Neural-network predictions for possibly hypothetical materials (not first-principles results)

Within ML-r²SCAN, intermetallic Y2In2Al (#12) is found to have an estimated bandgap energy of 0.00 eV.